Machine-learning estimates, not calculations

| crystal | functional | remark | work of separation W<sub>sep</sub> [J/m^2] |
|---|---|---|---|
| InBi (102)/CuGaS<sub>2</sub> (101) interface | ML-predicted r2SCAN+rVV10 | this method failed a lab check: work of separation | 0.5 |
| ZrMo<sub>2</sub>O<sub>8</sub> (001)/InSb (110) interface | ML-predicted r2SCAN+rVV10 | - | 0.4 |
| Sr (001)/N-terminated TaN (10−12) (tungsten carbide type) interface | ML-predicted r2SCAN+rVV10 | this method has passed no lab check, and failed one on pairs that react | 2 |
| TlAgTe (001)/MnTiO<sub>3</sub> (0001) interface | ML-predicted r2SCAN+rVV10 | - | 0.9 |
| VN (100)/Pt<sub>2</sub>Si (100) interface | ML-predicted r2SCAN+rVV10 | - | 1.8 |
| ScSb (100)/ThNiSn (100) interface | ML-predicted r2SCAN+rVV10 | this method failed a lab check: work of separation | 1.6 |
| Pnma ZrPtGe(100) on Pm-3n Mo3Ga(100) | ML-predicted r2SCAN+rVV10 | - | 4.1 |
| YGe (111)/ZrTe<sub>2</sub> (0001) interface | ML-predicted r2SCAN+rVV10 | - | 0.8 |